| crystal | theory | Φ_Bn [eV] |
|---|---|---|
| Ir (001) in contact with WO3 (010) (monoclinic tungsten trioxide type) | ML-r²SCAN+rVV10 with HSE06 band edges | 0.05 |
| V (110) in contact with LaInO3 (100) (orthorhombic perovskite type) | ML-r²SCAN+rVV10 with HSE06 band edges | 0.55 |
| Au (001) in contact with CaF2 (110) (fluorite type) | ML-r²SCAN+rVV10 with HSE06 band edges | 5.32 |
| Co (0001) in contact with LaAlO3 (10−14) (rhombohedral perovskite type) | ML-r²SCAN+rVV10 with HSE06 band edges | 1.56 |
| Ga(010) on La-ended La2SiO5(010) (X1 oxyorthosilicate structure) | ML-r²SCAN+rVV10 with HSE06 band edges | 2.31 |
| Pt(111) on BaO(001) (rock salt structure) | ML-r²SCAN+rVV10 with HSE06 band edges | 2.10 |
| Ir(111) on AlF3(10−10) (rhombohedral trifluoride structure) | ML-r²SCAN+rVV10 with HSE06 band edges | 3.09 |
| Pd (001) in contact with Ca-terminated CaZrO3 (010) (orthorhombic perovskite type) | ML-r²SCAN+rVV10 with HSE06 band edges | 2.65 |